Surrogate-model predictions.

Calculations on trigonal ZnSnF6 (#163) (at a temperature of 300 K) with ML-r²SCAN yield a lattice thermal diffusivity αL of 1.39 mm²/s.
With ML-r²SCAN, we obtain for orthorhombic SPdRu2O6 (#65) (at a temperature of 300 K) a lattice thermal diffusivity αL of 6.8 mm²/s.
With ML-r²SCAN, we obtain for monoclinic BiRuS (#14) (at a temperature of 300 K) a lattice thermal diffusivity αL of 7.9 mm²/s.
With ML-r²SCAN, we obtain for trigonal CaCu5P4 (#164) (at a temperature of 300 K) a lattice thermal diffusivity αL of 1.02 mm²/s.
Calculations on Na4ScIn3S8 (R-3m) (at 300 K) with ML-r²SCAN yield a lattice thermal diffusivity αL of 1.14 mm²/s.
With ML-r²SCAN+rVV10, we obtain for monoclinic CsCuCl3 (#15) (at a temperature of 300 K) a lattice thermal diffusivity αL of 0.40 mm²/s.
Calculations on monoclinic Sc3Ag8Sb3Se8 (#12) (at a temperature of 300 K) with ML-r²SCAN+rVV10 yield a lattice thermal diffusivity αL of 0.328 mm²/s.
With ML-r²SCAN, we obtain for orthorhombic NdGdO3 (#62) (at a temperature of 300 K) a lattice thermal diffusivity αL of 0.70 mm²/s.